Task: estimate the ML-r²SCAN result for SrBiO<sub>3</sub> (C2/m) (300 K).
Answer: isotopically pure lattice thermal conductivity 1.8 W/(m K)

Q: What does ML-r²SCAN give for LaEuYS<sub>4</sub> (Imm2)?
A: The energy of formation is -2.4 eV/atom.

Task: estimate the ML-r2SCAN+rVV10 result for Zr<sub>2</sub>NiO<sub>5</sub> (P6<sub>3</sub>/m).
Answer: mean electron mass 2.5 m_e

Task: estimate the ML-r2SCAN with HSE06 band edges result for Zr<sub>2</sub>Rh deposited on Si(110), with interfacial Ge (remark: this method failed a lab check).
Answer: electron barrier 0.4 eV